Estimated by a model fitted to DFT

Crystal	Symmetry	Case	Functional	Binding energy for Li_Hf(-1) + Sn_Hf(0) → Li_Hf–Sn_Hf(-1) [eV]
o-HfO2	Pca21	Li_Hf-Sn_Hf complex	ML-HSE06	0.38